Machine-learning estimates for real and hypothetical materials (not calculations).

* RaMg2InSnRh4 in Pm: ML-GGA-PBEsol mean atomic volume 19.6 A^3/atom